Values estimated by a neural network for possibly hypothetical materials (not simulated directly):

Calculations on ScMg11Hg (C2/m) with ML-r2SCAN yield a reflectivity for light of wavelength 650 nm of 76.8 %.
Calculations on CaCoP (P213) with ML-r2SCAN yield a reflectivity for light of wavelength 650 nm of 54.2 %.